Estimates for ideal, clean interfaces

Q: What does ML-r2SCAN+rVV10 give for P63/mmc Re(10-10) on P21/c Pb2O3(10-1) (remark: this method failed a lab check: work of separation)?
A: The ideal work of separation is 3.54 J m⁻².

Task: estimate the ML-r2SCAN+rVV10 result for the H-phase Ti2AlN(0001)/cubic LaZn(111) interface.
Answer: ideal work of separation 3.03 J m⁻²

Task: estimate the ML-r2SCAN+rVV10 result for the cubic MgPd(110)/β-Li3Sb(110) interface (remark: this method failed a lab check: work of separation).
Answer: ideal work of separation 1.57 J m⁻²

Task: estimate the ML-r2SCAN+rVV10 result for I4/mmm NbPd3(112) on Fm-3m Rb2S(111) (remark: this method failed a lab check: work of separation).
Answer: ideal work of separation 0.63 J m⁻²

Q: What does ML-r2SCAN+rVV10 give for the TaN(11-20) (P-6m2)/β-TeO3(0001) interface (remark: this method failed a lab check: work of separation)?
A: The ideal work of separation is 6.68 J m⁻².

Task: estimate the ML-r2SCAN+rVV10 result for the tetragonal PaAs2(001)/tetragonal MnPd(001) interface.
Answer: ideal work of separation 3.55 J m⁻²

Task: estimate the ML-r2SCAN+rVV10 result for Im-3m Ir3Ge7(110) on P63/mmc Co(10-11).
Answer: ideal work of separation 3.42 J m⁻²

Q: What does ML-r2SCAN+rVV10 give for K(110) on NbN(001) (rock salt structure) (remark: this method has passed no lab check, and failed one on pairs that react)?
A: The ideal work of separation is 0.65 J m⁻².